{"compound": "In(110)/MoSe2(0001) junction, fit 2", "method": "ML-r2SCAN+rVV10", "remark": "this method failed a lab check", "work of separation W_sep [J/m^2]": 0.39}
{"compound": "Ag3Sn(100)/PdCu3(110) junction", "method": "ML-r2SCAN+rVV10", "remark": "this method failed a lab check", "work of separation W_sep [J/m^2]": 2.65}